Q: What does ML-DFT-r2SCAN give for a (11-20)-oriented surface of CdGaAsSe (R3m)?
A: The E_vac − E_VBM is 5.5 eV.

Task: estimate the ML-r²SCAN+U result for FeRhO₂(SO₄) (P2₁/m) (remark: without LO-TO splitting).
Answer: highest-frequency Γ mode without LO–TO splitting 1140 cm-1